Estimates for ideal, clean interfaces

- Cu2HgGeS4(001) grown on Ba2CaWO6(110): ML-r2SCAN+rVV10 work of separation 0.87 J/m²
- NiMnSb(110) grown on Sr3SiO(100): ML-r2SCAN+rVV10 (remark: this method failed a lab check: work of separation) work of separation 1.2 J/m²
- Pm-3m ScAl3(100) on Pm-3m NdHg(110): ML-r2SCAN+rVV10 work of separation 2.04 J/m²
- TiGe2(010) grown on BaF2(110): ML-r2SCAN+rVV10 (remark: this method failed a lab check: work of separation) work of separation 0.58 J/m²